Q: What does ML-r2SCAN+U give for Cr1 Cu1 Lu2 Mn3 O9 [P-6] (remark: without LO-TO splitting)?
A: The top optical phonon is 692 cm⁻¹.

Task: estimate the ML-r2SCAN+rVV10 result for Ba3 Nb1 O9 Sr1 Ta1 [P6₃/mmc] (remark: without LO-TO splitting).
Answer: top optical phonon 853 cm⁻¹

Task: estimate the ML-r2SCAN+U result for Mg1 Mn1 O8 Se2 [I-4m2] (remark: without LO-TO splitting).
Answer: top optical phonon 916 cm⁻¹

Task: estimate the ML-r²SCAN result for weberite-type Sm₃TaO₇ [Cmcm] (remark: without LO-TO splitting).
Answer: top optical phonon 857 cm⁻¹

Task: estimate the ML-r2SCAN+rVV10 result for Br15 Cs2 Mg5 Tl3 [Pnma] (remark: without LO-TO splitting).
Answer: top optical phonon 298 cm⁻¹

Task: estimate the ML-r2SCAN+U result for Fe1 In1 La1 O6 [P1] (remark: without LO-TO splitting).
Answer: top optical phonon 853 cm⁻¹

Q: What does ML-r²SCAN give for Cs2ZnHfTe4 [C2/c] (remark: without LO-TO splitting)?
A: The top optical phonon is 212 cm⁻¹.

Q: What does ML-r2SCAN+U give for Fe1 Ga1 La2 O6 [P2₁/c] (remark: without LO-TO splitting)?
A: The top optical phonon is 679 cm⁻¹.

Q: What does ML-r²SCAN give for La1 Sn2 [Cmmm] (remark: without LO-TO splitting)?
A: The top optical phonon is 156 cm⁻¹.

Q: What does ML-r²SCAN give for Au1 Cu3 Ho1 O15 S3 Y9 [R3] (remark: without LO-TO splitting)?
A: The top optical phonon is 656 cm⁻¹.

Q: What does ML-r²SCAN give for Bi2 P1 Ti6 [P-62m] (remark: without LO-TO splitting)?
A: The top optical phonon is 365 cm⁻¹.

Task: estimate the ML-r²SCAN result for Bi2 O6 Sn1 Zn1 [P2₁/c] (remark: without LO-TO splitting).
Answer: top optical phonon 604 cm⁻¹

Task: estimate the ML-r²SCAN result for K5 Na1 O5 [C2/m] (remark: without LO-TO splitting).
Answer: top optical phonon 791 cm⁻¹

Task: estimate the ML-r²SCAN result for Co6 Fe1 Ge7 Nb4 Zr2 [P4/mmm] (remark: without LO-TO splitting).
Answer: top optical phonon 314 cm⁻¹

Q: What does ML-r2SCAN+rVV10 give for RhIrS3 [R-3] (remark: without LO-TO splitting)?
A: The top optical phonon is 428 cm⁻¹.

Q: What does ML-r²SCAN give for Mg8 Sc5 Ti3 [R-3m] (remark: without LO-TO splitting)?
A: The top optical phonon is 289 cm⁻¹.

Task: estimate the ML-r2SCAN+rVV10 result for Al2 As4 Ca1 Mg2 Na2 [Pnma] (remark: without LO-TO splitting).
Answer: top optical phonon 387 cm⁻¹

Task: estimate the ML-HSE06+D3 result for Na2 Sn2 Te3 [R-3m] (remark: without LO-TO splitting).
Answer: top optical phonon 179 cm⁻¹

Q: What does ML-r²SCAN give for Bi1 Cl1 Mg1 Se2 [Pnma] (remark: without LO-TO splitting)?
A: The top optical phonon is 287 cm⁻¹.

Q: What does ML-r²SCAN give for Y2WO6 [I41/acd] (remark: without LO-TO splitting)?
A: The top optical phonon is 927 cm⁻¹.

Task: estimate the ML-r²SCAN result for Hf1 Li3 Sc3 Se8 [P-1] (remark: without LO-TO splitting).
Answer: top optical phonon 308 cm⁻¹

Q: What does ML-r2SCAN+U give for Mg2Mn2Ta2O9 [P-3c1] (remark: without LO-TO splitting)?
A: The top optical phonon is 797 cm⁻¹.

Task: estimate the ML-r2SCAN+rVV10 result for O5 Sn1 Ti2 [P2₁/m] (remark: without LO-TO splitting).
Answer: top optical phonon 853 cm⁻¹

Q: What does ML-r2SCAN+U give for Ca1 Co1 F6 Sr1 [P-31c] (remark: without LO-TO splitting)?
A: The top optical phonon is 460 cm⁻¹.